Crystal; Space group; Theory; Result
Mg₂CaCl₆; P-31m, trigonal; ML-DFT-r2SCAN; net spin moment 0.000 μB/atom
Ta₂MgGe; Pnma, orthorhombic; ML-r2SCAN+rVV10; volume per atom 17.9 Å³ per atom